Rough figures, taken from calculations and perturbed at random

monoclinic gallium sesquioxide, interstitial Li atom neighboring Ga-site Be
functional: approximate HSE06
association energy for Be_Ga[-] + Li_i[+] → (Be_Ga-Li_i)[0] (energy released on pairing): 1.06 eV

rutile GeO2 (P42/mnm), N on O's site next to Si on Ge's site
functional: approximate HSE06
association energy for N_O[0] + Si_Ge[0] → (N_O-Si_Ge)[0] (energy released on pairing): 0.04 eV

alpha-quartz silicon(IV) oxide (P3221, no. 154), O vacancy defect neighboring Si-site Hf
functional: approximate HSE06
association energy for Hf_Si[0] + v_O[0] → (Hf_Si-v_O)[0] (energy released on pairing): -0.08 eV

HfO2 (Pca21), La on Hf's site next to Zr on Hf's site
functional: approximate HSE06
association energy for neutral defects (energy released on pairing): 0.03 eV